# Surrogate-model predictions for known or invented materials (not calculations)

Q: What does ML-r²SCAN+rVV10 give for Ta4Ge2Te9(10-11) in R3m, No. 160?
A: The vacuum work function is 4.7 eV.

Task: estimate the ML model of a dielectric-dependent hybrid+SOC result for PbHf0.75Ti0.25O3/LaScO3 on Ba0.5Pb0.5TiO3(001) (remark: this method failed a lab check).
Answer: valence-band edge of PbHf0.75Ti0.25O3 above that of LaScO3 0.9 eV

Q: What does ML-HSE06 give for ZnV2O6(110) in C2/c, No. 15 (from the bulk band edges)?
A: The valence band maximum below the vacuum level is 9.7 eV.

Task: estimate the ML-r2SCAN result for RbK2AgO2 in Pnnm, No. 58.
Answer: electron effective mass 0.9 mₑ

Task: estimate the ML-r2SCAN result for Ag3Li3Lu4O9(001) in P21/m, No. 11.
Answer: surface energy σ 0.8 J m⁻²

Q: What does ML-r²SCAN+rVV10 give for cubic potassium zinc fluoride (100) on tetragonal K2HgO2(001) (remark: this method failed a lab check)?
A: The W_sep is 1.4 J m⁻².

Q: What does ML-r2SCAN give for RaFeRu4 in Pmma, No. 51?
A: The G is 37 GPa.

Task: estimate the ML-r2SCAN result for Sc3Mg3CuZnGa in P-6, No. 174.
Answer: G 40 GPa

Task: estimate the ML-r²SCAN+rVV10 result for KAl4O2N3 in P-4m2.
Answer: bulk modulus B 132 GPa

Q: What does ML-r2SCAN give for Sc6MgPd5 in Immm, No. 71?
A: The plasma frequency is 4.3 eV.

Q: What does ML-r²SCAN+rVV10 with HSE06 band edges give for rock-salt potassium fluoride (100) with a tetragonal Ti5Si4(001) overlayer, coincidence cell 2 (remark: this method failed a lab check)?
A: The Φ_Bn is 1.4 eV.

Q: What does ML-DD-RSH-CAM give for a Ni(Zn) center in ZnO in P63mc, No. 186 (remark: further charges may be stable)?
A: The (1+/0) level relative to the valence band maximum is 2.0 eV.